Calculated results with some random noise added

{"formula": "anatase (TiO2)", "case": "N at an O site beside N at an O site", "xc": "approximate HSE06", "remark": "N_O–N_O(+6) may not be converged; a level of N_O–N_O may be missing", "+6/+4 charge-state transition energy above the VBM [eV]": 1.53}
{"formula": "h-BN", "sg": "P63/mmc", "case": "Be on the B site paired with Mg on the B site", "xc": "approximate HSE06", "remark": "Be_B–Mg_B(+2) can rearrange into a lower defect; the host may rearrange around Be_B–Mg_B(+1)", "transition level above valence band (+2/+1) [eV]": -0.21}
{"formula": "Hf0.5Zr0.5O2 in hafnia's polar orthorhombic form, with Hf and Zr in alternate (001) planes", "case": "1NN complex of a vacant O site with Sc occupying one Hf site", "xc": "approximate HSE06", "0/-1 level relative to the VBM [eV]": 3.76}
{"formula": "MgO", "sg": "Fm-3m", "case": "missing Mg atom beside a vacancy on the Mg site", "xc": "approximate HSE06", "remark": "v_Mg–v_Mg(-4) may not be converged", "ε(-3/-4) − E_V [eV]": 2.56}
{"formula": "rutile GeO2", "sg": "P42/mnm", "case": "V_Ge defect and substitutional F on the O site side by side", "xc": "approximate HSE06", "remark": "the host may rearrange around F_O–v_Ge(0); F_O–v_Ge can rearrange into a lower defect", "ε(0/-2) above the valence band maximum [eV]": 1.51}
{"formula": "crystalline InGaZnO4, with Ga and Zn ordered in rows", "case": "complex of Al at a Ga site and the O vacancy", "xc": "approximate HSE06", "ε(+2/0) − E_V [eV]": 2.48}
{"formula": "monoclinic HfO2", "case": "interstitial Cu", "xc": "approximate HSE06", "transition level above valence band (+2/+1) [eV]": 2.02}
{"formula": "silicon", "case": "nearest-neighbour pair of the Al-on-Si substitution and substitutional Al on the Si site", "xc": "approximate HSE06", "thermodynamic 0/-1 level above the valence band [eV]": 0.28}
{"formula": "zinc-blende AlAs", "case": "Be on Al's site next to a vacancy of As", "xc": "approximate HSE06", "remark": "the host may rearrange around Be_Al–v_As(-2)", "transition level for -1/-2 relative to the VBM [eV]": 2.14}
{"formula": "w-AlN", "case": "Zr occupying one Al site and substitutional Ga on the Al site side by side", "xc": "approximate HSE06", "thermodynamic 0/-1 level above the valence band [eV]": 5.31}
{"formula": "bixbyite In2O3", "case": "nearest-neighbor pair of interstitial F and a C_O substitution", "xc": "approximate HSE06", "remark": "C_O–F_i(+3) can rearrange into a lower defect; C_O–F_i(+3) may not be converged; C_O–F_i(+2) can rearrange into a lower defect", "+3/+2 ionization level above the VBM [eV]": 2.44}
{"formula": "ZrSiO4", "sg": "I41/amd", "case": "F_O-V_Si complex", "xc": "approximate HSE06", "remark": "F_O–v_Si can rearrange into a lower defect", "location of ε(0/-3) above the valence band edge [eV]": 2.81}